Estimates for ideal, clean interfaces

We ran ML-estimated r²SCAN+rVV10 on tetragonal TiGa₃ (001) on a CsCl-type PrCd (100) substrate and found that its interface separation energy is 2.8 J m⁻².